{"compound": "MgFe7Ge4O16", "space_group": "P2_1/c", "method": "ML-r²SCAN+U", "E_f [eV atom⁻¹]": -1.80}
{"compound": "CuAl2Ge2As2", "space_group": "R-3m", "method": "ML-HSE06+D3", "E_f [eV atom⁻¹]": -0.20}
{"compound": "Sc2SiSnRu2Pt2", "space_group": "R3m", "method": "ML-DFT-r2SCAN", "E_f [eV atom⁻¹]": -0.84}
{"compound": "Hg2NiPoO6", "space_group": "R-3", "method": "ML-DFT-r2SCAN", "E_f [eV atom⁻¹]": -0.70}
{"compound": "Ta3PbB", "space_group": "Pm-3m", "method": "ML-r²SCAN+rVV10", "E_f [eV atom⁻¹]": -0.06}
{"compound": "NaCuPuSe3", "space_group": "Cmcm", "method": "ML-DFT-r2SCAN", "E_f [eV atom⁻¹]": -1.28}
{"compound": "CeB2Pt2Rh", "space_group": "P3m1", "method": "ML-DFT-r2SCAN", "E_f [eV atom⁻¹]": -0.73}
{"compound": "Na2LiNb3N3", "space_group": "Cmcm", "method": "ML-DFT-r2SCAN", "E_f [eV atom⁻¹]": -0.79}